amorphous Sb60La33Y7 oxide was studied in ML-DFT-r2SCAN (remark: a learned potential made the glass), where its predicted gap with tail states equals 3.07 eV. glassy Te0.67Sb0.18S0.12Si0.03 was studied in ML-DFT-HSE06 (remark: a learned potential made the glass), where its predicted bandgap without tail states equals 1.25 eV.